Machine-learning estimates, not calculations

F-43m GaAs(110) on I-42d AgAlS2(103)
functional: surrogate r2SCAN+rVV10
W_sep: 0.72 J/m^2

Ta₅B₆(010) (Cmmm) on top of Ca₃SiO(001) (Pnma)
functional: surrogate r2SCAN+rVV10
remark: this method failed a lab check: work of separation
W_sep: 1.76 J/m^2

HoMg(100) (Pm3̄m) on top of KErS₂(101̄1) (R3̄m)
functional: surrogate r2SCAN+rVV10
remark: this method failed a lab check: work of separation
W_sep: 1.02 J/m^2

Fm-3m InTe(100) on Pm-3m FeNi3(111)
functional: surrogate r2SCAN+rVV10
W_sep: 1.92 J/m^2

CoGe₂(110) (Cmce) on top of Sb₂Se₃(100) (Pnma)
functional: surrogate r2SCAN+rVV10
remark: this method failed a lab check: work of separation
W_sep: 1.01 J/m^2

TaC(100) (Fm3̄m) on top of TaO₂(110) (P4₂/mnm)
functional: surrogate r2SCAN+rVV10
W_sep: 1.13 J/m^2

Cu₂GeTe₃(010) (Imm2) on top of Ni₂B(211) (I4/mcm)
functional: surrogate r2SCAN+rVV10
W_sep: 1.77 J/m^2

FePd(101) (P4/mmm) on top of Al(100) (Fm3̄m)
functional: surrogate r2SCAN+rVV10
W_sep: 3.73 J/m^2

FePt(001) (P4/mmm) on top of BaAg₅(0001) (P6/mmm)
functional: surrogate r2SCAN+rVV10
W_sep: 2.63 J/m^2

TiAl(110) (P4/mmm) on top of GaSb(100) (F4̄3m)
functional: surrogate r2SCAN+rVV10
remark: this method failed a lab check: work of separation
W_sep: 1.85 J/m^2

WSi₂(101) (I4/mmm) on top of MoB₂(101̄4) (R3̄m)
functional: surrogate r2SCAN+rVV10
W_sep: 3.27 J/m^2

Bi(0001) (R3̄m) on top of Cr(100) (Im3̄m)
functional: surrogate r2SCAN+rVV10
W_sep: 1.49 J/m^2

Hf₃AlN(001) (Cmcm) on top of BaNiO₃(101̄0) (P6₃/mmc)
functional: surrogate r2SCAN+rVV10
remark: this method failed a lab check: work of separation
W_sep: 3.79 J/m^2

PtIn₂(111) (Fm3̄m) on top of In(101) (I4/mmm)
functional: surrogate r2SCAN+rVV10
W_sep: 1.26 J/m^2

YbIn(111) (Pm3̄m) on top of ScSi(010) (Cmcm)
functional: surrogate r2SCAN+rVV10
W_sep: 1.82 J/m^2

BiTi₈O₇(010) (Cmmm) on top of La(100) (Fm3̄m)
functional: surrogate r2SCAN+rVV10
W_sep: 2.3 J/m^2

Ti₅Si₄(101) (P4₁2₁2) on top of CaO(100) (Fm3̄m)
functional: surrogate r2SCAN+rVV10
remark: this method failed a lab check: work of separation
W_sep: 0.9 J/m^2

Ir(001) on Si-ended RuSi(111) (caesium chloride structure)
functional: surrogate r2SCAN+rVV10
remark: this method has passed no lab check, and failed one on pairs that react
W_sep: 4.87 J/m^2

P63/mcm Zr5Si3(10-10) on Pm-3m TbMg(100)
functional: surrogate r2SCAN+rVV10
W_sep: 2.79 J/m^2

HfH₂(101) (I4/mmm) on top of LaRu₂(100) (Fd3̄m)
functional: surrogate r2SCAN+rVV10
W_sep: 2.77 J/m^2

FeNi₃(111) (Pm3̄m) on top of TbZn(110) (Pm3̄m)
functional: surrogate r2SCAN+rVV10
W_sep: 3.39 J/m^2

ErAs(100) (Fm3̄m) on top of LaTaO₄(001) (P2₁/c)
functional: surrogate r2SCAN+rVV10
remark: this method failed a lab check: work of separation
W_sep: 0.77 J/m^2

Ca₂Ga₂O₅(010) (Ima2) on top of Ta₃N₅(001) (Cmcm)
functional: surrogate r2SCAN+rVV10
W_sep: 2.1 J/m^2

Cmcm Pd3S(001) on Pm-3m K3AuO(110)
functional: surrogate r2SCAN+rVV10
remark: this method failed a lab check: work of separation
W_sep: 1.49 J/m^2

V₂AlC(101̄0) (P6₃/mmc) on top of NdGa₂(101̄2) (P6/mmm)
functional: surrogate r2SCAN+rVV10
W_sep: 2.14 J/m^2

FeAl₆(001) (Cmcm) on top of HfSe₂(0001) (P3̄m1)
functional: surrogate r2SCAN+rVV10
remark: this method failed a lab check: work of separation
W_sep: 0.68 J/m^2

Pnma Ir2Si(001) on Pm-3m MgPd(110)
functional: surrogate r2SCAN+rVV10
W_sep: 3.11 J/m^2

ZnF₂(100) (P4₂/mnm) on top of ZnWO₄(010) (P2/c)
functional: surrogate r2SCAN+rVV10
W_sep: 0.7 J/m^2

LuMg(110) (Pm3̄m) on top of Ir(111) (Fm3̄m)
functional: surrogate r2SCAN+rVV10
W_sep: 4.61 J/m^2

MgGeN₂(010) (Pna2₁) on top of InGaN₂(010) (Pmc2₁) [wurtzite (10-10)]
functional: surrogate r2SCAN+rVV10
W_sep: 1.79 J/m^2

Al(110) (Fm3̄m) on top of Pt₂Si(101) (I4/mmm)
functional: surrogate r2SCAN+rVV10
W_sep: 2.73 J/m^2

Co₂Al₉(001) (P2₁/c) on top of LiRhO₂(101̄4) (R3̄m)
functional: surrogate r2SCAN+rVV10
remark: this method failed a lab check: work of separation
W_sep: 3.81 J/m^2